Estimated by a model fitted to DFT

[ML-r²SCAN+rVV10] Fm-3m Ir2P(111) on P-3m1 MgAl2C2(0001) (remark: this method failed a lab check: work of separation): work per unit area to separate the interface into two free surfaces = 2.32 J m-2
[ML-r²SCAN+rVV10] monoclinic LaTaO4(001) on top of cubic Na2Se(110): work per unit area to separate the interface into two free surfaces = 0.63 J m-2
[ML-r²SCAN+rVV10] Pm-3m ZrRu(111) on Pm-3m TaIr3(111): work per unit area to separate the interface into two free surfaces = 4.61 J m-2
[ML-r²SCAN+rVV10] orthorhombic InGaN2(100) [wurtzite (11-20)] on top of orthorhombic AlGaN2(010) [wurtzite (10-10)]: work per unit area to separate the interface into two free surfaces = 1.55 J m-2
[ML-r²SCAN+rVV10] P63/mmc Hf(10-10) on Pmn21 Cu2MgSiSe4(110) (remark: this method failed a lab check: work of separation): work per unit area to separate the interface into two free surfaces = 2.29 J m-2
[ML-r²SCAN+rVV10] TiSi2(021) [Cmcm] on top of orthorhombic MoGe2(001): work per unit area to separate the interface into two free surfaces = 3.05 J m-2
[ML-r²SCAN+rVV10] Zr(0001) in contact with orthorhombic perovskite-type LaScO3(001) (remark: this method failed a lab check: a work of adhesion's change between two substrates): reversible work per unit area to separate the interface into two free surfaces = 2.14 J m-2
[ML-r²SCAN+rVV10] Pm-3m TiIr3(110) on P63/mmc Ta2GaC(0001): work per unit area to separate the interface into two free surfaces = 6.37 J m-2
[ML-r²SCAN+rVV10] Fd-3m YNi2(110) on I4/mcm W5Si3(110): work per unit area to separate the interface into two free surfaces = 4.51 J m-2
[ML-r²SCAN+rVV10] orthorhombic GeSe(001) on top of tetragonal BiOF(001): work per unit area to separate the interface into two free surfaces = 0.19 J m-2
[ML-r²SCAN+rVV10] trigonal HfS2(0001) on top of hexagonal Sc2O2S(0001): work per unit area to separate the interface into two free surfaces = 0.45 J m-2
[ML-r²SCAN+rVV10] cubic CsBr(110) on top of rhombohedral RbLuO2(10-14): work per unit area to separate the interface into two free surfaces = 0.35 J m-2
[ML-r²SCAN+rVV10] cubic YAg(110) on top of cubic TbZn(110): work per unit area to separate the interface into two free surfaces = 2.35 J m-2
[ML-r²SCAN+rVV10] tetragonal V3B2(100) on top of tetragonal GeO2(100) (remark: this method failed a lab check: work of separation): work per unit area to separate the interface into two free surfaces = 3.42 J m-2
[ML-r²SCAN+rVV10] In(101) in contact with monazite-type LaPO4(010) (remark: this method failed a lab check: a work of adhesion's change between two substrates): reversible work per unit area to separate the interface into two free surfaces = 0.39 J m-2
[ML-r²SCAN+rVV10] orthorhombic YGe(111) on top of orthorhombic PdGe(011): work per unit area to separate the interface into two free surfaces = 1.82 J m-2
[ML-r²SCAN+rVV10] cubic ZrIr3(100) on top of tetragonal IrO2(101): work per unit area to separate the interface into two free surfaces = 4.31 J m-2
[ML-r²SCAN+rVV10] cubic Li(110) on top of orthorhombic Ga(100): work per unit area to separate the interface into two free surfaces = 1.85 J m-2
[ML-r²SCAN+rVV10] trigonal Co2AlSi2(0001) on top of cubic Rb2Se(111) (remark: this method failed a lab check: work of separation): work per unit area to separate the interface into two free surfaces = 0.44 J m-2
[ML-r²SCAN+rVV10] Fm-3m Al(111) on Fd-3m Si(111) (remark: this method failed a lab check: work of separation): work per unit area to separate the interface into two free surfaces = 2.12 J m-2
[ML-r²SCAN+rVV10] Ni(001) in contact with Al-terminated aluminium diboride-type AlB2(0001) (remark: this method has passed no lab check, and failed one on pairs that react): reversible work per unit area to separate the interface into two free surfaces = 5.22 J m-2
[ML-r²SCAN+rVV10] monoclinic TaAs2(20-1) on top of orthorhombic ZrGe2(010): work per unit area to separate the interface into two free surfaces = 2.4 J m-2
[ML-r²SCAN+rVV10] SiO2(100) [I-42d] on top of rhombohedral CaMgC2O6(10-14): work per unit area to separate the interface into two free surfaces = 1.71 J m-2
[ML-r²SCAN+rVV10] cubic Ag(110) on top of cubic HfIr3(110): work per unit area to separate the interface into two free surfaces = 3.86 J m-2